Estimated by a model fitted to DFT

formula & functional & remark & work of separation W$_{sep}$ [J/m^2] \\
\hline
fcc Cu(111)/CrB-type NiB(010) junction & ML-r2SCAN+rVV10 & - & 3.07 \\
bcc Li(100)/bcc Na(111) junction & ML-r2SCAN+rVV10 & - & 0.6 \\
rhombohedral RbTmS$_{2}$(10-11)/orthorhombic PbBr$_{2}$(101) junction & ML-r2SCAN+rVV10 & - & 0.56 \\
rhombohedral TlSbTe$_{2}$(11-20)/cubic MgSe(100) junction & ML-r2SCAN+rVV10 & - & 0.35 \\
α-Ge$_{3}$N$_{4}$(10-10)/orthorhombic BaTiO$_{3}$(010) junction & ML-r2SCAN+rVV10 & - & 1.91 \\
fcc Pd(110)/cubic AuZn(111) junction & ML-r2SCAN+rVV10 & - & 3.94 \\
Pm-3m NbO(110) on Pbcn FeAl3Si2(001) & ML-r2SCAN+rVV10 & - & 2.4 \\
orthorhombic Y$_{4}$C$_{5}$(010)/orthorhombic InPO$_{4}$(010) junction & ML-r2SCAN+rVV10 & this method failed a lab check: work of separation & 2.86 \\
P63mc CdSe(11-20) on I222 Ag2BaSnSe4(001) & ML-r2SCAN+rVV10 & - & 0.62 \\
monoclinic MoO$_{2}$(010)/tetragonal Ta$_{5}$Ge$_{3}$(101) junction & ML-r2SCAN+rVV10 & - & 2.36 \\
Pm-3n Nb3Au(100) on P63/mmc AlTi4N3(0001) & ML-r2SCAN+rVV10 & - & 4.68 \\
CrB-type YSi(010) covered by Pt(001) & ML-r2SCAN+rVV10 & this method has passed no lab check, and failed one on pairs that react & 4.44 \\
Fm-3m Ca(100) on P42/mnm TaO2(110) & ML-r2SCAN+rVV10 & - & 1.88 \\
Pm-3m LuMg(110) on I4/mmm Ba2ZnN2(110) & ML-r2SCAN+rVV10 & this method failed a lab check: work of separation & 2.14 \\
MnP-type IrSi(011) covered by Ag(001) & ML-r2SCAN+rVV10 & this method has passed no lab check, and failed one on pairs that react & 2.28 \\
bcc Ra(100)/tetragonal AgYTe$_{2}$(001) junction & ML-r2SCAN+rVV10 & this method failed a lab check: work of separation & 0.79 \\